formula	space group	case	theory	remark	result
amorphous Hf0.7Pr0.3O1.85 on Si	-	-	ML-r²SCAN with hybrid band edges	a learned potential made the glass; this method failed a lab check; 4f levels left out	electron barrier 1.66 eV
PbTi3K8O11	Cm	-	ML-r2SCAN	-	electronic permittivity by r2SCAN 3.07
film of Ni(111) on MoSi2(110) (molybdenum disilicide structure)	-	-	ML-r²SCAN+rVV10	this method failed a lab check	work of separation 4.52 J/m²
Gd4Ge2NF	Pmn21	(120) surface	an ML model of the study of adsorption in HSE06+D4 (starting from r²SCAN's structures)	-	adsorption energy of H2O by HSE06+D4 -0.95 eV
Ti2In2O7 (001) surface	P21	from the bulk band edges	ML-r2SCAN	-	ionization energy 7.42 eV
monolayer PbI2 on Cd(10-10)	-	-	ML-r²SCAN+rVV10 with HSE06 band edges	this method failed a lab check	electron barrier -0.17 eV
SnCl2	R-3m	-	ML-HSE06	-	electronic permittivity 4.23
AgCd2AlO4	I-4	-	ML-r2SCAN	-	static dielectric constant 11.5
amorphous In0.29Ge0.36Se0.27S0.08	-	-	ML-r²SCAN+rVV10	a learned potential made the glass	Young's modulus 45.0 GPa
Cd4OS3	Pmn21	Li incorporated on the Cd sublattice, under the most favorable growth conditions for the defect	ML-r²SCAN with HSE06 band edges	further charges may be stable	formation energy with Fermi level in mid gap 1.53 eV
CaY2Zn6AgSb7	P63/mmc	-	ML-r2SCAN	-	static dielectric constant 28.4
amorphous Ti56Y30Si14 oxide	-	-	an ML model of a learned potential	-	density 4.38 g/cm³